{"compound": "amorphous SiO₂/HfO₂ with a mixed-oxide dipole layer (50% Ge, 50% Ra, 3.6×10¹⁴ cations/cm²)", "method": "ML-DFT-r2SCAN", "remark": "a learned potential made the glass; this method failed a lab check; the HfO2 is largely crystalline", "ΔV_th [V]": -0.78}
{"compound": "KGaAsH", "space_group": "P3m1", "method": "ML-r²SCAN+rVV10", "electron effective mass [m_e]": 0.13}
{"compound": "amorphous S47Ge16Se37", "method": "ML-r²SCAN+rVV10", "remark": "a learned potential made the glass", "elastic modulus (E) [GPa]": 11}
{"compound": "Mg2O(OH)2", "space_group": "P-3m1", "method": "ML-r²SCAN+rVV10", "effective mass of holes [m_e]": 2.9}
{"compound": "KSrHfWO₆", "space_group": "F4̄3m, cubic", "system": "neutral potassium-site vacancy (VK), K-rich conditions", "method": "ML-r²SCAN+rVV10", "formation energy E_f [eV]": 2.0}
{"compound": "1L-PtTe₂/RuAl(110) interface", "method": "ML-r²SCAN+rVV10 with HSE06 band edges", "remark": "this method failed a lab check", "n-type Schottky barrier [eV]": 1.0}
{"compound": "AlPt₃Si₄", "space_group": "P2₁/m, monoclinic", "method": "ML-DFT-r2SCAN", "α_V/3 at 300 K [ppm/°C]": 8}
{"compound": "glassy As₄₉S₁₄Se₃₀Si₇", "method": "ML-r²SCAN+D3", "remark": "a learned potential made the glass", "estimated band gap E_g excluding band-tail states [eV]": 1.7}
{"compound": "Na₅GaPbS₅", "space_group": "P4̄m2, tetragonal", "method": "ML-DFT-r2SCAN", "ε_∞": 4.7}
{"compound": "Hf₂RuPdGe₂", "space_group": "I4̄2d, tetragonal", "system": "300 K", "method": "ML-DFT-r2SCAN", "lattice contribution to thermal conductivity in the isotopically pure limit [W/m-K]": 10}
{"compound": "glassy Ca₂₃Si₃₉Te₃₈", "method": "ML-r²SCAN+D3", "remark": "a learned potential made the glass", "E_form [eV/atom]": -0.6}
{"compound": "KCu₃Sn₂O₆", "space_group": "C2/m, monoclinic", "system": "neutral tin-site vacancy (VSn), Sn-rich conditions", "method": "ML-DFT-r2SCAN", "formation energy E_f [eV]": 6.2}
{"compound": "(0 0 1)-oriented Sn₂Pd₂H surface", "space_group": "Cmce, orthorhombic", "method": "ML-DFT-PBEsol", "surface energy γ [J m⁻²]": 0.8}
{"compound": "MgAlNbO₅", "space_group": "C2/c, monoclinic", "method": "ML-DFT-r2SCAN", "electron effective mass [m_e]": 1.4}
{"compound": "β-Al0.25Ga1.75O3/β-Ga2O3 on β-Al0.25In0.5Ga1.25O3(010)", "method": "an ML model of a dielectric-dependent hybrid+SOC", "remark": "this method failed a lab check", "valence band offset of β-Al₀.₂₅Ga₁.₇₅O₃ with respect to β-Ga₂O₃ [eV]": 0.0}
{"compound": "Ni2Cu3Zn4", "space_group": "C2/m", "method": "ML-DFT-r2SCAN", "ω_p [eV]": 6.7}